ML-hybrid DFT (HSE06) gives Ce2O2(SeO4) (space group No. 15) a predicted band gap of 3.47 eV. ML-DFT (r2SCAN) gives Er3Al5O12 garnet an electron effective mass of 0.93 electron masses. ML-r2SCAN+rVV10 predicts that Sc4TeSe3Br3F (space group No. 59) has a bulk modulus of 28.3 GPa. an ML model of the study of adsorption in HSE06 (starting from r2SCAN's structures) predicts that the (100) surface plane of Zr5Fe2As2 (space group No. 64) has an adsorption energy of H2O by HSE06 of -0.85 eV. ML-DFT (r2SCAN) gives the (21-1) surface plane of ReCo2Pt2 (space group No. 12) a surface energy of 2.16 J/m². ML-r2SCAN with HSE06 band edges gives Fe replacing Co (Fe(Co)) in AcCoO3 (space group No. 194) (under the most favorable growth conditions for the defect) (remark: further charges may be stable) a formation energy with Fermi level in mid gap of 0.17 eV. ML-r2SCAN+rVV10 with HSE06 band edges predicts that Pnma SrIn2O4 (001) covered by Cmc21 K2S3 (110) has a valence offset (film less substrate) of 1.69 eV. ML-hybrid DFT (HSE06) gives the (210) surface plane of CsAl2I6F (space group No. 205) (from the bulk band edges) an ionization energy of 7.22 eV. ML-DFT (r2SCAN) predicts that the (211) surface plane of BaSrRe2O6 (space group No. 225) has an ionization energy of 3.65 eV. an ML model of a dielectric-dependent hybrid+SOC gives the LaLuO3/Y0.5Bi0.5ScO3 interface on a (001) PbSnO3 substrate (remark: this method failed a lab check) a hole barrier from the first layer into the second of -0.40 eV. ML-hybrid DFT (HSE06) predicts that CoMn3Bi4 (space group No. 121) has a predicted band gap of 0.00 eV. ML-r2SCAN+rVV10 gives the (010) surface plane of Y3SiS2 (space group No. 71) a work function of 2.92 eV.